Learned estimates of DFT results (not calculations):

ML-DFT-r2SCAN run on Zn (zinc metal) [I-43m], Ga in dilute solid solution finished: heat of solution with respect to the pure elemental solute = 0.1 eV
ML-r²SCAN with HSE06 band edges run on MgGa4N4S [R3m], Fe incorporated on the Mg sublattice (remark: further charges may be stable) finished: charge-state transition level (+/0) referenced to the VBM = 1.9 eV
ML-r²SCAN+U run on Ag4Cr5Ti3O16 [P2/m] finished: compression modulus = 145 GPa
ML-r²SCAN+rVV10 run on Zn3CaP2Br2 [Cm] finished: hole effective mass = 0.7 m₀
ML-DFT-r2SCAN run on crystalline MoTa on a-Al2O3, with 2 interfacial O atoms per nm² (remark: a learned potential made the glass) finished: unrelaxed work of separation = 2.3 J/m^2
ML-r²SCAN+rVV10 run on SrBiGaS4 [P2_1/m], (001) slab, from the bulk band edges finished: IP = 4.5 eV
ML-r²SCAN+rVV10 with HSE06 band edges run on GaSe(0001) (P6_3/mmc)/monoclinic BiVO4(010) junction finished: barrier height for holes going from the film to the substrate = 2.2 eV
ML-GW (G₀W₀@r²SCAN) run on LaYCoAlO6 [Pc] finished: predicted E_gap = 3.0 eV